Formula & Symmetry & System & Functional & Remark & Result \\
\hline
Sc2O(PO4) & P-1 & F on O's site & ML-r2SCAN with HSE06 band edges & further charges may be stable & transition level above valence band (0/-1) 3.43 eV \\
K2 O21 V8 (11$\bar{2}$) surface & C2/m & - & ML-r2SCAN+rVV10 & - & ionization energy 7.46 eV \\
Co1 O4 P1 & Pmn2$_1$ & - & ML-HSE06 & - & predicted band gap 2.73 eV \\
Ce2 Rb3 Se6 Y1 & C2 & - & ML-r2SCAN+rVV10 & - & mean electron effective mass 12.1 m_e \\